Neural-network predictions for possibly hypothetical materials:

Q: What does an ML model of a learned potential give for amorphous Si44La43Al13 oxynitride with 37% N?
A: The specific mass is 4.66 g cm⁻³.

Task: estimate the ML-r2SCAN and r2SCAN+rVV10 result for HgMg3Se4 (P-43m).
Answer: static dielectric constant ε0 9.1

Task: estimate the ML-r2SCAN+rVV10 result for Bi4Th3Nd6Sb2Se3 (Pnnm).
Answer: ωp 2.91 eV

Task: estimate the ML-HSE06 result for WScYN4 (Pnma).
Answer: estimated energy gap 2.97 eV

Q: What does ML-r2SCAN+rVV10 give for melt-quenched amorphous 78TiO2–22SiO2 (mol%) (remark: a learned potential made the glass)?
A: The gravimetric density is 3.47 g cm⁻³.

Task: estimate the ML-r2SCAN and r2SCAN+rVV10 result for Cs2PtH4 (P42/mnm).
Answer: optical dielectric constant 2.86

Q: What does ML-r²SCAN give for Os2MnO4 (C2/m)?
A: The bulk modulus B is 187 GPa.

Q: What does ML-r²SCAN give for GdSbO3 (R-3c) (temperature: 300)?
A: The directionally averaged lattice thermal conductivity κl at 300 K for a monoisotopic composition (Peierls–Boltzmann equation, r2SCAN) is 3.13 W m-1 K-1.

Task: estimate the ML-HSE06 result for Re2La6SrO17 (C2/m).
Answer: estimated energy gap 3.28 eV

Task: estimate the ML-r2SCAN+rVV10 with HSE06 band edges result for F-43m SiGe(110) on I-42d ZnSiAs2(110).
Answer: VBO (film relative to the substrate) 0.48 eV

Task: estimate the ML-r²SCAN result for a neutral missing N atom (V_N) in Ga4Zr11N17 (P42/mnm) (N-rich chemical potentials).
Answer: ΔEf 1.72 eV

Q: What does ML-r²SCAN give for amorphous Fe38Co42B7Ta13 (remark: a learned potential made the glass; the modulus is about 15% above a fully relaxed glass's)?
A: The Young's modulus is 162 GPa.

Task: estimate the ML-r2SCAN+rVV10 with HSE06 band edges result for Pm-3m PrCd(111) on P-3m1 Mg3Nb6O11(10-10) (remark: this method failed a lab check; 4f levels left out).
Answer: electron barrier height 0.45 eV

Task: estimate the ML-HSE06 result for Ra2MoO4 (Pbca).
Answer: static dielectric constant ε0 21.8

Q: What does ML-r2SCAN+rVV10 give for melt-quenched amorphous 36.9Al2O3–24.3La2O3–18.9Y2O3–19.8SrO (mol%) (remark: a learned potential made the glass)?
A: The Young's modulus is 93 GPa.

Task: estimate the ML-r2SCAN+U result for MnAuS4 (P21/m).
Answer: estimated energy gap 0.00 eV

Task: estimate the ML-r²SCAN result for a (10-11)-oriented surface of CrAs (P63/mmc).
Answer: workfunction 4.25 eV

Q: What does ML-PBEsol+U give for RbGeNbS5 (P-1)?
A: The static dielectric constant ε0 is 17.9.

Q: What does ML-r2SCAN+rVV10 give for a (4 1 1)-oriented surface of Ga2Al2Mg3La (I4/mmm)?
A: The γ_surf is 1.03 J/m².

Task: estimate the ML-r²SCAN result for ULu6O12 (R-3).
Answer: hole eff. mass 3.8 m_0

Q: What does ML-r²SCAN give for the (010) surface of Sc2FeO5 (P21/c)?
A: The E_vac − E_VBM is 6.24 eV.

Q: What does ML-r2SCAN+rVV10 give for SrCaPu2Ag4Cl16 (R3)?
A: The electron band mass is 22.2 m_0.

Q: What does ML-r2SCAN+rVV10 give for the Sc2Se3(001)/SrCaSi(001) interface (remark: this method failed a lab check)?
A: The work of separation is 1.11 J/m².

Task: estimate the ML-r2SCAN+rVV10 result for melt-quenched amorphous Hf0.41Ta0.3La0.29O0.86N0.763 (remark: a learned potential made the glass).
Answer: formation energy per atom -2.62 eV per atom

Q: What does ML-r2SCAN+rVV10 give for the ZrSi2(010)/BaAl2Te4(100) interface (remark: this method failed a lab check)?
A: The work of separation is 1.06 J/m².

Q: What does ML-r²SCAN give for Be2V4N5 (R-3m)?
A: The rigidity modulus is 231 GPa.

Q: What does ML-HSE06 give for melt-quenched amorphous 86SiO2–14TiO2 (mol%) (remark: a learned potential made the glass)?
A: The estimated band gap including tail states is 5.32 eV.

Task: estimate the ML-r2SCAN+rVV10 result for a (1 0 0)-oriented surface of Al2AsP (P-4m2).
Answer: γ_surf 1.08 J/m²

Task: estimate the ML-HSE06 result for C22H20NaN4O6 (P-1).
Answer: estimated energy gap 2.74 eV

Task: estimate the ML-HSE06+SOC result for the AlSb0.125As0.875–Al0.25In0.75P heterointerface grown on GaSb(001) (remark: this method failed a lab check).
Answer: CBO (second layer relative to the first layer) -0.05 eV

Task: estimate the ML-r2SCAN+rVV10 result for Cs6Ac3Ce3P4Pt6S28 (P2/m).
Answer: electron band mass 6.1 m_0

Q: What does ML-r2SCAN+rVV10 give for Ga2Al2GeP2Se (I-42m)?
A: The directionally averaged lattice thermal conductivity κl at 300 K for a monoisotopic composition (Peierls–Boltzmann equation, r2SCAN) is 25.5 W m-1 K-1.